Surrogate-model predictions

estimated r2SCAN+rVV10 predicts that the Li(110)/Mo-terminated Mo3Si(001) (A15 structure) interface (remark: this method has passed no lab check, and failed one on pairs that react) has an interface separation energy of 2.12 J/m².